Estimated by a model fitted to DFT

When N on O's site next to Y on Zn's site in InGaZnO4 (P2/m) (an ordered alloy) is calculated with ML-HSE06, the complex binding energy for Fermi energy at the valence band edge (positive if bound) is -1.96 eV.